Neural-network predictions for real and hypothetical materials (not calculations):

Within ML-r2SCAN meta-GGA, BaV10O15 (Cmce, #64) is found to have a shear modulus of 88 GPa.

Within ML-r2SCAN meta-GGA, Sc5In4 (P63/mcm, #193) is found to have an estimated band gap of 0.00 eV.

Within ML-r2SCAN+rVV10, amorphous Si72Mo19Ge9 oxide (remark: a learned potential made the glass) is found to have a Young's modulus of 56 GPa.

Ca3Au4Ga4 (P63/mmc, #194) was studied in ML-r2SCAN meta-GGA, where its shear modulus equals 26.1 GPa.